Estimates for ideal, clean interfaces

According to ML-estimated r2SCAN+rVV10, the Immm V3B4(001)/R-3m KPrS2(10-14) interface (remark: this method failed a lab check: work of separation) has a W_sep of 1.42 J/m2.
At the ML-estimated r2SCAN+rVV10 level, the Pm-3m SmRh(100)/Fm-3m Yb(100) interface shows a W_sep of 2.79 J/m2.
According to ML-estimated r2SCAN+rVV10, I41md NbAs(001) on P-3m1 PdTe2(0001) has a W_sep of 2.75 J/m2.
At the ML-estimated r2SCAN+rVV10 level, the P63/mmc La(0001)/C2/c Ta2O5(110) interface (remark: this method failed a lab check: work of separation) shows a W_sep of 2.36 J/m2.
At the ML-estimated r2SCAN+rVV10 level, the Fm-3m PtIn2(110)/R-3m As(0001) interface shows a W_sep of 0.82 J/m2.
According to ML-estimated r2SCAN+rVV10, the Pnma YCuS2(100)/P63/mmc WS2(0001) interface has a W_sep of 0.24 J/m2.
At the ML-estimated r2SCAN+rVV10 level, P21/m TiS3(10-1) on Fm-3m CdF2(110) shows a W_sep of 0.61 J/m2.
According to ML-estimated r2SCAN+rVV10, I-42d AgAlTe2(103) on Cmcm SnSe(111) has a W_sep of 0.48 J/m2.
At the ML-estimated r2SCAN+rVV10 level, the P6/mmm HfB2(10-11)/Immm V3B4(001) interface shows a W_sep of 4.64 J/m2.
At the ML-estimated r2SCAN+rVV10 level, the P-6m2 NbN(10-10)/I41md TaAs(101) interface shows a W_sep of 2.12 J/m2.
According to ML-estimated r2SCAN+rVV10, BaWO4(101) (scheelite type) covered by Na(110) (remark: this method failed a lab check: a work of adhesion's change between two substrates) has a W_sep of 0.52 J/m2.
At the ML-estimated r2SCAN+rVV10 level, the F-43m CuI(110)/P-3m1 Ba3MgNb2O9(11-20) interface shows a W_sep of 0.64 J/m2.
According to ML-estimated r2SCAN+rVV10, NiSi(111) (MnP type) covered by Sc(0001) (remark: this method has passed no lab check, and failed one on pairs that react) has a W_sep of 4 J/m2.
According to ML-estimated r2SCAN+rVV10, the Im-3m Li(100)/P42/mnm TaO2(100) interface has a W_sep of 1.33 J/m2.
At the ML-estimated r2SCAN+rVV10 level, the Pm-3m YMg(110)/R-3m KNdS2(10-14) interface (remark: this method failed a lab check: work of separation) shows a W_sep of 0.97 J/m2.
At the ML-estimated r2SCAN+rVV10 level, Ba(110) on SrMoO4(112) (scheelite structure) (remark: this method failed a lab check: a work of adhesion's change between two substrates) shows a W_sep of 0.98 J/m2.
According to ML-estimated r2SCAN+rVV10, Pm-3m Ca3BiN(110) on Fd-3m Ge(110) has a W_sep of 1.44 J/m2.
At the ML-estimated r2SCAN+rVV10 level, Pm-3n Nb3Sn(111) on Fm-3m SnTe(111) (remark: this method failed a lab check: work of separation) shows a W_sep of 2.24 J/m2.
According to ML-estimated r2SCAN+rVV10, the Fd-3m ZrMo2(111)/Fm-3m Li2S(111) interface (remark: this method failed a lab check: work of separation) has a W_sep of 1.16 J/m2.
According to ML-estimated r2SCAN+rVV10, the I4/mcm Fe2B(211)/Fm-3m ScSb(100) interface has a W_sep of 2.04 J/m2.
At the ML-estimated r2SCAN+rVV10 level, B-terminated MgB2(10−14) (aluminium diboride type) covered by Fe(110) (remark: this method has passed no lab check, and failed one on pairs that react) shows a W_sep of 3.24 J/m2.
According to ML-estimated r2SCAN+rVV10, the Pm-3n V3Si(111)/P-3m1 CaI2(0001) interface (remark: this method failed a lab check: work of separation) has a W_sep of 0.4 J/m2.
According to ML-estimated r2SCAN+rVV10, the I41/amd ZrSiO4(110)/P42/mnm MgH2(100) interface has a W_sep of 2.1 J/m2.
At the ML-estimated r2SCAN+rVV10 level, the P63/mmc AlTi4N3(0001)/P-62m Pt2Ge(10-11) interface shows a W_sep of 5.08 J/m2.
According to ML-estimated r2SCAN+rVV10, P42/mnm CoGa3(111) on Pmmn Cu3Al(100) has a W_sep of 2.36 J/m2.
According to ML-estimated r2SCAN+rVV10, the I41/amd YPO4(110)/I41/amd ScVO4(110) interface has a W_sep of 1.55 J/m2.
According to ML-estimated r2SCAN+rVV10, GeO2(110) (rutile structure) covered by Cd(0001) (remark: this method failed a lab check: a work of adhesion's change between two substrates) has a W_sep of 0.7 J/m2.
At the ML-estimated r2SCAN+rVV10 level, the Fd-3m LaNi2(100)/Cmce Bi2TeO6(010) interface (remark: this method failed a lab check: work of separation) shows a W_sep of 3.54 J/m2.
According to ML-estimated r2SCAN+rVV10, the Fm-3m NaI(100)/F-43m CdTe(110) interface has a W_sep of 0.25 J/m2.
At the ML-estimated r2SCAN+rVV10 level, the Fm-3m Cu(100)/P2/c Lu2WO6(001) interface (remark: this method failed a lab check: work of separation) shows a W_sep of 1.25 J/m2.
According to ML-estimated r2SCAN+rVV10, the Pm-3m TiRe(111)/R-3m NaLuS2(0001) interface (remark: this method failed a lab check: work of separation) has a W_sep of 1.04 J/m2.
According to ML-estimated r2SCAN+rVV10, Pm-3m HfIr3(100) on P63/mmc Nb4AlC3(0001) has a W_sep of 6.48 J/m2.